crystal & functional & free energy of solute segregation to grain boundaries [eV] \\
\hline
Pb in Ir at 850 K & ML-r²SCAN & -1.3 \\
solid solution of manganese in copper at a temperature of 450 K & ML-r²SCAN & -0.2 \\
solid solution of bromine in cobalt at a temperature of 700 K & ML-r²SCAN & -1.2 \\
solid solution of mercury in palladium at a temperature of 600 K & ML-r²SCAN & -0.2 \\
solid solution of ruthenium in palladium at a temperature of 550 K & ML-r²SCAN & -0.2 \\
In in Mo at 650 K & ML-r²SCAN & -0.9 \\
solid solution of lithium in palladium at a temperature of 400 K & ML-r²SCAN & 0.0 \\
solid solution of nitrogen in molybdenum at a temperature of 850 K & ML-r²SCAN & -2.1 \\
solid solution of gallium in copper at a temperature of 400 K & ML-r²SCAN & -0.2 \\
solid solution of iridium in gold at a temperature of 500 K & ML-r²SCAN & -0.1 \\
solid solution of calcium in copper at a temperature of 750 K & ML-r²SCAN & -1.3 \\
solid solution of mercury in nickel at a temperature of 450 K & ML-r²SCAN & -0.8 \\
Na in Ag at 600 K & ML-r²SCAN & -0.3 \\
H in Ni at 850 K & ML-r²SCAN & -0.3 \\
Au in Al at 500 K & ML-r²SCAN & -0.5 \\
solid solution of lanthanum in aluminum at a temperature of 800 K & ML-r²SCAN & -1.8 \\
O in an hcp Co matrix (T = 600 K) & ML-r²SCAN & -0.9 \\
solid solution of bismuth in ruthenium at a temperature of 400 K & ML-r²SCAN & -1.1 \\
solid solution of thallium in aluminum at a temperature of 650 K & ML-r²SCAN & -0.7 \\
solid solution of beryllium in platinum at a temperature of 800 K & ML-r²SCAN & -0.4 \\
solid solution of gallium in copper at a temperature of 700 K & ML-r²SCAN & -0.2 \\
Fe in Ru at 500 K & ML-r²SCAN & -0.3 \\
solid solution of barium in cobalt at a temperature of 550 K & ML-r²SCAN & -2.2 \\
solid solution of indium in tantalum at a temperature of 900 K & ML-r²SCAN & -0.3 \\
solid solution of hafnium in ruthenium at a temperature of 600 K & ML-r²SCAN & -0.5 \\
solid solution of yttrium in copper at a temperature of 400 K & ML-r²SCAN & -1.5 \\
solid solution of rhenium in platinum at a temperature of 650 K & ML-r²SCAN & 0.0 \\
solid solution of tellurium in tantalum at a temperature of 400 K & ML-r²SCAN & -1.0 \\
solid solution of platinum in rhodium at a temperature of 450 K & ML-r²SCAN & -0.2 \\
solid solution of nitrogen in palladium at a temperature of 450 K & ML-r²SCAN & -0.4 \\
solid solution of tungsten in aluminum at a temperature of 400 K & ML-r²SCAN & -0.4 \\
solid solution of magnesium in silver at a temperature of 600 K & ML-r²SCAN & -0.1 \\